{"formula": "(010)-oriented Rb4MgW3O12 surface", "sg": "P-1", "case": "from the bulk band edges", "xc": "ML-r2SCAN", "valence band maximum below the vacuum level [eV]": 6.28}
{"formula": "BeH(BH4)", "sg": "I2_12_12_1", "case": "(112) surface, from the bulk band edges", "xc": "ML-HSE06", "valence band maximum below the vacuum level [eV]": 8.62}
{"formula": "Ba2ZnSi2O7", "sg": "P-421m", "case": "(102) surface, from the bulk band edges", "xc": "ML-HSE06", "valence band maximum below the vacuum level [eV]": 7.07}
{"formula": "(01-12)-oriented Sr3ZnNb2O9 surface", "sg": "P-3m1", "case": "from the bulk band edges", "xc": "ML-r2SCAN", "valence band maximum below the vacuum level [eV]": 5.95}
{"formula": "(211)-oriented GeSi7O16 surface", "sg": "Immm", "case": "from the bulk band edges", "xc": "ML-r²SCAN+U", "valence band maximum below the vacuum level [eV]": 8.42}
{"formula": "(112)-oriented Y2OS2 surface", "sg": "P4/nmm", "case": "from the bulk band edges", "xc": "ML-HSE06", "valence band maximum below the vacuum level [eV]": 5.38}
{"formula": "(0001)-oriented MgIn2S4 surface", "sg": "R-3m", "case": "from the bulk band edges", "xc": "ML-HSE06", "valence band maximum below the vacuum level [eV]": 6.04}
{"formula": "(11-20)-oriented Ca4PtO6 surface", "sg": "R-3c", "case": "from the bulk band edges", "xc": "ML-HSE06", "valence band maximum below the vacuum level [eV]": 4.79}